- AuGa15As15I (Cm), (310) surface: ML-DFT-r2SCAN surface formation energy 0.58 J/m^2
- Y5Ga2Sn2 (101) (Cmce): ML-DFT-r2SCAN surface formation energy 1.09 J/m^2
- Ba8PtSi2O14 (20-1) (C2/m): ML-DFT-r2SCAN surface formation energy 0.74 J/m^2
- FrAuCl4 (100) (C2/c): ML-r2SCAN+rVV10 surface formation energy 0.18 J/m^2
- Ba2LuO5 (001) (P1): ML-DFT (LDA) surface formation energy 0.49 J/m^2
- Fr4Cs2Te6Pt3 (210) (P4_2/mcm): ML-DFT-r2SCAN surface formation energy 0.20 J/m^2
- Li2Ca2Pt15 (11-23) (R-3m): ML-DFT-r2SCAN surface formation energy 1.55 J/m^2
- Be2GeO4 (110) (I-4): ML-DFT-r2SCAN surface formation energy 1.46 J/m^2
- Sc4PtSi4 (010) (C2/m): ML-DFT-r2SCAN surface formation energy 1.73 J/m^2
- ordered K0.5Na0.5HgBr3 (11-23) (R-3): ML-r2SCAN+rVV10 surface formation energy 0.21 J/m^2
- ordered Ga0.875Al0.125As (210) (C2): ML-r2SCAN+rVV10 surface formation energy 0.91 J/m^2
- Ca3InSi10Ir6 (311) (F-43m): ML-DFT-r2SCAN surface formation energy 1.37 J/m^2
- Tl3InRe8O24 (131) (Cmmm): ML-DFT-r2SCAN surface formation energy 1.06 J/m^2
- ZnGaCuWO6 (Cm), (100) surface: ML-r2SCAN+U surface formation energy 0.70 J/m^2
- VNiRuAl (211) (F-43m): ML-DFT-r2SCAN surface formation energy 2.67 J/m^2
- Pb2SeO (Fd-3m), (111) surface: ML-DFT-r2SCAN surface formation energy 0.22 J/m^2
- BaLaPrTeO7 (22-1) (Cc): ML-DFT-r2SCAN surface formation energy 1.10 J/m^2
- Mg3IrSi3 (31-1) (C2/m): ML-DFT-r2SCAN surface formation energy 1.07 J/m^2
- Sb2O2(SO4) (C2/c), (110) surface plane: ML-DFT-r2SCAN surface formation energy 0.20 J/m^2
- Cu2SiSe3 (110) (Imm2): ML-DFT-r2SCAN surface formation energy 0.29 J/m^2
- RhIrB (001) (Pnma): ML-DFT-r2SCAN surface formation energy 2.19 J/m^2
- PS2 (20-3) (C2/m): ML-r2SCAN+D4 surface formation energy 0.16 J/m^2
- La2Dy6Cd3CuPt4O24 (021) (P2_1): ML-DFT-r2SCAN surface formation energy 1.40 J/m^2
- Ca5La5ZnAgPb6 (0001) (R-3m): ML-DFT-r2SCAN surface formation energy 0.69 J/m^2